| compound | symmetry | functional | integrated molar absorption coefficient of the strongest IR band [km/mol] |
|---|---|---|---|
| SrMn6Cd6Cu3Sb3O29 | C2/c | ML-r²SCAN+U and HSE06 | 3515 |
| Y6MnAl3V2O16 | Pm | ML-r²SCAN+U and HSE06 | 2203 |
| LiTbP4O12 | C2/c | ML-DFT (r2SCAN) | 2409 |
| CaGe(PO4)2 | Pmc21 | ML-r²SCAN+U and HSE06 | 1499 |
| CaSe2S2O6F6 | R-3 | ML-r²SCAN+rVV10 and r²SCAN | 3222 |
| SrGe(TaO4)2 | C2/m | ML-DFT (r2SCAN) | 2343 |
| Sc(PoO3)F | Pnna | ML-DFT (r2SCAN) | 1058 |
| LiBaPO4 | Pnma | ML-DFT (r2SCAN) | 782 |
| Sc2Ni2H2O7 | P-3m1 | ML-r²SCAN+U+rVV10 and HSE06 | 3751 |
| Mg3(SbO4)2 | P21/c | ML-DFT (r2SCAN) | 1004 |
| SrSnCrO5 | C2/c | ML-DFT (r2SCAN) | 1573 |
| Cs3Al9InSb8P3 | C2/c | ML-r²SCAN+rVV10 and r²SCAN | 1092 |
| CsNaAl6Sb3Te13 | C2/c | ML-r²SCAN+rVV10 and r²SCAN | 894 |
| Eu2Re6S11 | R-3c | ML-DFT (r2SCAN) | 490 |
| BaCa2As2 | P-3m1 | ML-r²SCAN+rVV10 and r²SCAN | 682 |
| CsNaN2H4S2O6 | P-1 | ML-DFT (r2SCAN) | 984 |
| Ag3CSeS2 | R-3c | ML-DFT (r2SCAN) | 876 |
| CaMgCo(PO4)2 | P-1 | ML-r²SCAN+U and HSE06 | 1178 |
| Bi11GaF36 | C2 | ML-DFT (r2SCAN) | 1747 |
| Na4(OCN)I3 | Pnma | ML-DFT (r2SCAN) | 829 |
| Ba2CoMoO6 | P21/c | ML-r²SCAN+U and HSE06 | 1981 |
| BeZnSi2P4 | P-1 | ML-DFT (r2SCAN) | 667 |
| Cs3Na4SbC2O10 | P-1 | ML-DFT (r2SCAN) | 2386 |
| Co2Sm2O5(SeO3)2 | P21/m | ML-r²SCAN+U and HSE06 | 1278 |
| Rb7Ba8Ti2P7O33 | P1 | ML-DFT (r2SCAN) | 3836 |
| CaLa2As2O7 | R32 | ML-DFT (r2SCAN) | 2524 |
| Na3Ba2TaN4 | C2/c | ML-DFT (r2SCAN) | 1489 |
| BiTeLa | C2/m | ML-r²SCAN+rVV10 and r²SCAN | 222 |
| C5H8LiSSe4 | P1 | ML-r²SCAN+rVV10 and r²SCAN | 265 |
| Sr2BiNbO6 | Cmc21 | ML-DFT (r2SCAN) | 1343 |
| AgIrS2 | P21/m | ML-DFT (r2SCAN) | 26.0 |
| LuMg2SbO6 | R-3 | ML-DFT (r2SCAN) | 2045 |